Surrogate-model predictions

formula; theory; remark; work of separation [J/m²]
P4₁2₁2 SiO₂(100)/Pm3̄m RbAu(110); estimated r2SCAN+rVV10; -; 1.82
R3m BaTiO3(11-20) on P4/nmm Bi2OS2(001); estimated r2SCAN+rVV10; -; 0.53
Fm3̄m Ni(111)/R3̄m HgIn(112̄0); estimated r2SCAN+rVV10; -; 2.47
I4/mmm In(101) on Pm-3m ErMg(111); estimated r2SCAN+rVV10; -; 2.39
Fm-3m VN(100) on Fm-3m AgCl(100); estimated r2SCAN+rVV10; this method failed a lab check: work of separation; 0.75
Al(001)/WSi₂(110) (molybdenum disilicide type) stack; estimated r2SCAN+rVV10; this method has passed no lab check, and failed one on pairs that react; 2.71
P-6m2 NbN(10-11) on Pm-3m ScPd3(110); estimated r2SCAN+rVV10; -; 3.76
Pnma Nb₂C(100)/P3̄m1 Pr₂O₂Se(011̄1); estimated r2SCAN+rVV10; this method failed a lab check: work of separation; 1.92